Crystal & Functional & Remark & Electron barrier from the first layer into the second [eV] \\
\hline
In0.4375Ga0.5625As/Zn0.6875Mg0.3125Se on GaAs(001) & ML-HSE06 + spin-orbit coupling & this method failed a lab check & 0.52 \\
Si0.6875Ge0.25Sn0.0625/In0.0625Ga0.9375P0.6875Sb0.3125 on Ge(110) & ML-HSE06 + spin-orbit coupling & this method failed a lab check & 0.50 \\
Ga0.875In0.125As–MgS heterointerface (substrate: GaAs(001)) & ML-HSE06 + spin-orbit coupling & this method failed a lab check & 0.71 \\
CdTe0.3125S0.6875–CdS heterointerface (substrate: InP(110)) & ML-HSE06 + spin-orbit coupling & this method failed a lab check & -0.09 \\